All results below come from a machine-learned surrogate that estimates what the named method would give; none is a calculation or measurement. Some random noise has been added.

Next is a defect pair of a F-on-Ge substitution and interstitial Ta in zincblende Si0.5Ge0.5 (F-43m, long-range-ordered alloy), where ML-predicted HSE06 puts the binding energy Eb for neutral defects (positive if bound) at 2.63 eV.
Estimated Eb (energy released on pairing) for neutral defects for a defect pair of P at a substitutional site and Mg at a substitutional site in diamond cubic Si (Fd-3m, #227) (ML-predicted HSE06): 2.15 eV.
ML-predicted r²SCAN | TiN(001) in contact with TiSi-terminated Ti5Si3(0001) (Mn5Si3 type) across an interface containing 2/3 ML of O (remark: not checked against measurements) | relaxed work of separation (impurity left on the energetically preferred surface) | 0.8 J m-2
Checked the ML-predicted HSE06 total binding energy for a complex of one vacancy and two Zn and two P on adjoining lattice sites in Si (elemental silicon) (remark: all defects neutral) and got 7.0 eV.
Estimated interfacial work of separation for the NiAl(110)/ThO2(111) (fluorite type) interface after the addition of 13.7 atoms of F per square nanometre (remark: not checked against measurements) (ML-predicted r²SCAN): 0.64 J m-2.
